Estimates, from a fitted model

For each compound: ML-estimated band gap [electron-volts]; ML-estimated Debye temperature Θ_D [K]
C₀.₉₈B₀.₀₂ (Fd3̄m, No. 227), 4.97 2072
PbCu2SiSe4, 1.61 207
PrSrBrO₂, 4.66 290
Cd₃Ge₂Na₂S₈, 2.87 225
CuAsLaS₄, 2.04 262
Cu₄Ge₃O₁₀, 2.99 390
BiNi₂TeCl₅, 1.64 171
GeH₆C₂S, 4.96 223